Machine-learning estimates, not calculations

P-62m Pt2Ge(10-10) on Pm-3m MgAg(110)
functional: ML-estimated r2SCAN+rVV10
ideal work of separation: 2.77 J m-2

RbTbSe₂(101̄4)/tetragonal BaTiO₃(210) interface
functional: ML-estimated r2SCAN+rVV10
ideal work of separation: 1.21 J m-2

HfIr₃(100)/Ba₅Sb₄(100) interface
functional: ML-estimated r2SCAN+rVV10
remark: this method failed a lab check: work of separation
ideal work of separation: 3.05 J m-2

P63/mmc Na3P(0001) on R-3m BaTiF6(11-20)
functional: ML-estimated r2SCAN+rVV10
ideal work of separation: 0.54 J m-2